Estimates, from a fitted model

Columns: ML-estimated Debye θ [K]; ML-estimated bulk modulus [gigapascals]
V₂Ni₀.₈₅Se₁.₆S₂.₄ is 320 84
Ca₀.₃₉Sr₀.₆₁Pd₃As is 220 101
Cu1.79Tl0.01Se is 200 78
Nb0.43Ta0.57 is 250 182
Nb0.08Ta0.92PbS2 is 170 71
PtV₂Se₄ is 230 72
BePt₃N is 240 234
MnCdSi is 330 78
Na3Ga2BP4 is 320 37.7
NdGa₈Cu₄ is 350 102
EuGeBrO3 is 290 68
Pt₀.₈V₀.₂ is 280 251
CsW2Si2 is 230 55
Mo₀.₅Zr₂.₅ is 250 100
SrCu2As1.5Sb0.5 is 230 64
SrNi₅ is 360 118
CrVNi2Sb2 is 310 114
CeDyRu₄ is 190 157
MgHfO₃ (R-3, no. 148) is 510 167
HfZn₁.₉₆Pt₀.₀₄ is 290 119
Mo₅P₀.₉₉B₂.₀₁ is 500 284
Pr₃Ge₄Au₄ is 250 100
Nb₂.₇Mn₀.₃ is 290 183
GeCd₂ is 230 59